Machine-learning estimates, not calculations

- rock-salt MgO, Al_Mg–Sr_Mg complex: surrogate HSE06 (remark: shallow levels aren't counted) transition level above valence band (+1/-1) 6.49 eV
- rutile TiO2 (#136), In_Ti–Va_Ti complex: ML-estimated HSE06 (remark: shallow levels aren't counted) transition level above valence band (-1/-5) 1.16 eV
- c-Si, Ag_Si–B_Si complex: ML-estimated HSE06 binding energy (positive if they attract) (between neutral defects) 0.8 eV
- monoclinic HfO2 (#14), Cu_i–N_i complex: ML-predicted HSE06 (remark: shallow levels aren't counted) transition level above valence band (-2/-4) 5.5 eV
- diamond (C), P_C–Se_C complex: ML-predicted HSE06 (remark: shallow levels aren't counted) transition level above valence band (+3/+2) 1.2 eV
- GaSb (#216), diffusion of interstitial S, zinc-blende, q=-2: ML-estimated HSE06 migration barrier 1.24 eV
- wurtzite BeO, Na_i–O_i complex: ML-estimated HSE06 binding energy (positive if they attract) (Na_i(-1) + O_i(-2) → Na_i–O_i(-3)) 1.61 eV
- 4H-SiC, As_C–Sc_Si complex: ML-predicted HSE06 binding energy (positive if they attract) (As_C(+1) + Sc_Si(0) → As_C–Sc_Si(+1)) 0.46 eV